These calculated values have been blurred a little, so none is exact.

Modelling Fm-3m Ag(110) on P-62m SrP(10-10) (remark: this method failed a lab check: a barrier's change between two metals on one substrate) with approximate r²SCAN+rVV10 with HSE06 band edges, one finds that the hole Schottky barrier is about -0.2 eV.
The approximate PBE0 prediction for the triple acceptor level (2-/3-) above E_v of Li substituting for Be complexed with a Be-site vacancy (Li_Be–V_Be) in bromellite (beryllia) (remark: Li_Be–v_Be can rearrange into a lower defect) is 3.7 eV.
Result for Mo migration by the vacancy mechanism in Pt (Fm-3m, fcc, on Pt's site, paired with a vacancy of Pt), approximate DFT (r2SCAN) level, activation energy for diffusion: about 3.25 eV.
If approximate DFT (r2SCAN) is used for Si on B's site in BN (F-43m), the resulting metastable donor level (+/0) above E_v is 4.6 eV.
The value we adopt for the approximate HSE06 + SOC valence band offset ΔE_v (positive if lower in the second layer) of the ZnTe/CdSe0.25S0.75 heterojunction (substrate: ZnTe(001)) is 1.11 eV.
As for a-SiO2 covered by Co (remark: a learned potential made the glass), the unrelaxed W_sep with approximate DFT (r2SCAN) comes out at 1.02 J m⁻².
The approximate DFT (r2SCAN) number for the minimum computed energy of the pair at 4.01 Å relative to the pair at its shortest separation (total charge +2) of P on Ge's site next to P on Ge's site in diamond-cubic Ge (Fd-3m) is -0.43 eV.
